Rough figures, taken from calculations and perturbed at random

At the approximate HSE06 level, substitutional Y on the Al sublattice beside substitutional Ti on the Al sublattice in α-Al2O3 shows a binding energy (positive if they attract) (Ti_Al(0) + Y_Al(0) → Ti_Al–Y_Al(0)) of 0.19 eV.